Machine-learning estimates, not calculations

ML-estimated r2SCAN+rVV10 gives orthorhombic PtSi(101)/orthorhombic Ba$_2$ZnBi$_2$(011) (remark: this method failed a lab check: work of separation) a work of separation (WoS) of 1.8 J/m2.
ML-estimated r2SCAN+rVV10 predicts that trigonal Ti$_3$O(10-10)/B2 YbIn(111) has a work of separation (WoS) of 2.6 J/m2.
ML-estimated r2SCAN+rVV10 predicts that tetragonal NbP(101)/rutile-type RuO$_2$(110) has a work of separation (WoS) of 2.8 J/m2.
ML-estimated r2SCAN+rVV10 predicts that orthorhombic Pd$_2$B(110)/cubic V$_3$Sn(111) has a work of separation (WoS) of 3.8 J/m2.
ML-estimated r2SCAN+rVV10 predicts that cubic TaIr$_3$(111)/trigonal GaPO$_4$(0001) (remark: this method failed a lab check: work of separation) has a work of separation (WoS) of 2.2 J/m2.
ML-estimated r2SCAN+rVV10 predicts that hexagonal TaB$_2$(10-11)/rhombohedral double perovskite Ba$_2$BiSbO$_6$(10-14) (remark: this method failed a lab check: work of separation) has a work of separation (WoS) of 1.8 J/m2.
ML-estimated r2SCAN+rVV10 gives face-centered cubic Al(100)/C49 HfGe$_2$(010) a work of separation (WoS) of 2.3 J/m2.
ML-estimated r2SCAN+rVV10 predicts that P-62m Pt2Ge(10-10) on I4/mcm W5Si3(100) has a work of separation (WoS) of 3.4 J/m2.
ML-estimated r2SCAN+rVV10 predicts that cubic ZnS(100)/B1 LuN(100) has a work of separation (WoS) of 1.2 J/m2.
ML-estimated r2SCAN+rVV10 predicts that α-CaF$_2$(111)/trigonal BaMg$_2$As$_2$(0001) has a work of separation (WoS) of 0.5 J/m2.
ML-estimated r2SCAN+rVV10 gives Si-ended A15-structured Mo$_3$Si(110) covered by Fe(110) (remark: this method has passed no lab check, and failed one on pairs that react) an interfacial cleavage energy of 4.2 J/m2.
ML-estimated r2SCAN+rVV10 gives tetragonal FeF$_2$(110)/trigonal SiO$_2$(10-11) a work of separation (WoS) of 1.7 J/m2.
ML-estimated r2SCAN+rVV10 gives Fm-3m GdSb(100) on C2/m TiO(20-1) a work of separation (WoS) of 1.7 J/m2.
ML-estimated r2SCAN+rVV10 gives rhombohedral perovskite LaCuO$_3$(11-20)/body-centered cubic Mo(110) a work of separation (WoS) of 4.7 J/m2.
ML-estimated r2SCAN+rVV10 predicts that lithium niobate-structured LiTaO$_3$(11−20) covered by Mg(0001) (remark: this method failed a lab check: a work of adhesion's change between two substrates) has an interfacial cleavage energy of 1.1 J/m2.
ML-estimated r2SCAN+rVV10 predicts that face-centered cubic Al(100)/L12 PaIr$_3$(110) has a work of separation (WoS) of 5 J/m2.
ML-estimated r2SCAN+rVV10 predicts that CsCl-type VTc(111)/C49 ZrSi$_2$(001) has a work of separation (WoS) of 4.4 J/m2.
ML-estimated r2SCAN+rVV10 gives cubic Ir$_3$Ge$_7$(110)/cubic TiW(110) [bcc (110)] a work of separation (WoS) of 3.9 J/m2.
ML-estimated r2SCAN+rVV10 predicts that palmierite-type Ba$_3$V$_2$O$_8$(01-12)/tetragonal CuAlSe$_2$(110) has a work of separation (WoS) of 0.8 J/m2.
ML-estimated r2SCAN+rVV10 predicts that L12 VRh$_3$(110)/monoclinic Cu$_2$GeSe$_3$(010) (remark: this method failed a lab check: work of separation) has a work of separation (WoS) of 3.3 J/m2.
ML-estimated r2SCAN+rVV10 gives Be(0001) on Li3PO4(010) (lithiophosphate structure) (remark: this method failed a lab check: a work of adhesion's change between two substrates) an interfacial cleavage energy of 0.7 J/m2.
ML-estimated r2SCAN+rVV10 predicts that trigonal TiSe$_2$(0001)/cubic RbH(100) (remark: this method failed a lab check: work of separation) has a work of separation (WoS) of 0.4 J/m2.
ML-estimated r2SCAN+rVV10 predicts that Pm-3m ScAl3(111) on I4/mmm Ba2SnO4(001) (remark: this method failed a lab check: work of separation) has a work of separation (WoS) of 0.9 J/m2.
ML-estimated r2SCAN+rVV10 gives SiO$_2$(110) [I-42d]/orthorhombic Ba$_2$ZnBi$_2$(010) a work of separation (WoS) of 1.8 J/m2.